Machine-learning estimates, not calculations

## Ta2C(0001) with a RuAl(110) overlayer
ML-r2SCAN+rVV10 results
remark: this method has passed no lab check, and failed one on pairs that react
work of interfacial separation per unit area: 5.3 J m⁻²

## cubic RuAl(100) on a defect chalcopyrite ZnIn2Se4(001) substrate
ML-r2SCAN+rVV10 results
remark: this method failed a lab check: work of separation
interface separation energy: 3.1 J m⁻²

## Pmmn Ag3Sn(001) on P63/mmc Ti(10-10)
ML-r2SCAN+rVV10 results
interface separation energy: 3.3 J m⁻²

## tetragonal PrSF(001) on a stannite-type Cu2CdSnTe4(001) substrate
ML-r2SCAN+rVV10 results
interface separation energy: 0.4 J m⁻²

## tetragonal Nb5Se4(100) on a tetragonal CuInS2(110) substrate
ML-r2SCAN+rVV10 results
remark: this method failed a lab check: work of separation
interface separation energy: 0.4 J m⁻²

## trigonal Ge2Sb2Te5(0001) on a hexagonal ZnS(10-10) substrate
ML-r2SCAN+rVV10 results
interface separation energy: 0.3 J m⁻²

## tetragonal AlInAs2(001) [zincblende (100)] on a tetragonal SnO(001) substrate
ML-r2SCAN+rVV10 results
interface separation energy: 0.3 J m⁻²

## Pm-3n Cr3Si(110) on P2/c GdTaO4(010)
ML-r2SCAN+rVV10 results
remark: this method failed a lab check: work of separation
interface separation energy: 2.2 J m⁻²

## hexagonal NbN(10-11) on a cubic LaN(100) substrate
ML-r2SCAN+rVV10 results
remark: this method failed a lab check: work of separation
interface separation energy: 3.1 J m⁻²

## P21/m Pt6Si5(001) on P-3m1 BaMg2Bi2(10-11)
ML-r2SCAN+rVV10 results
remark: this method failed a lab check: work of separation
interface separation energy: 1.4 J m⁻²

## t-ZrO2(001) on a cubic PbSe(110) substrate
ML-r2SCAN+rVV10 results
interface separation energy: 0.5 J m⁻²

## Ima2 Ba2In2O5(100) on F-43m ZnTe(100)
ML-r2SCAN+rVV10 results
interface separation energy: 2.4 J m⁻²

## monoclinic HfSe3(10-1) on a cubic C(110) substrate
ML-r2SCAN+rVV10 results
interface separation energy: 1.6 J m⁻²

## rhombohedral SbI3(0001) on a trigonal SnS2(0001) substrate
ML-r2SCAN+rVV10 results
interface separation energy: 0.2 J m⁻²

## P-3m1 TiSe2(0001) on P-62m CaAgAs(10-10)
ML-r2SCAN+rVV10 results
remark: this method failed a lab check: work of separation
interface separation energy: 0.9 J m⁻²

## α-Co2Si(100) on a Nowotny–Juza LiZnN(110) substrate
ML-r2SCAN+rVV10 results
remark: this method failed a lab check: work of separation
interface separation energy: 3 J m⁻²

## Chevrel-phase Mo3Te4(10-11) on a hexagonal SrAg5(0001) substrate
ML-r2SCAN+rVV10 results
interface separation energy: 1.3 J m⁻²

## cubic AuZn(111) on a hexagonal CuS(0001) substrate
ML-r2SCAN+rVV10 results
interface separation energy: 1.5 J m⁻²

## P63/mmc Ta3AlC2(0001) on Pm-3m KMgF3(100)
ML-r2SCAN+rVV10 results
remark: this method failed a lab check: work of separation
interface separation energy: 0.8 J m⁻²

## SnSe(100) [Pnma] on a rhombohedral RbHoSe2(10-14) substrate
ML-r2SCAN+rVV10 results
interface separation energy: 0.5 J m⁻²

## YSi(010) with a Na(110) overlayer
ML-r2SCAN+rVV10 results
remark: this method has passed no lab check, and failed one on pairs that react
work of interfacial separation per unit area: 0.7 J m⁻²

## P4/mmm TaRu(111) on P63/mcm Hf5Ge3(10-10)
ML-r2SCAN+rVV10 results
interface separation energy: 4.5 J m⁻²

## hexagonal Zr(0001) on a tetragonal Nb5Ge3(101) substrate
ML-r2SCAN+rVV10 results
interface separation energy: 3.8 J m⁻²

## monoclinic ScAl3N4(010) [wurtzite (11-20)] on a monoclinic YTaO4(001) substrate
ML-r2SCAN+rVV10 results
interface separation energy: 2.8 J m⁻²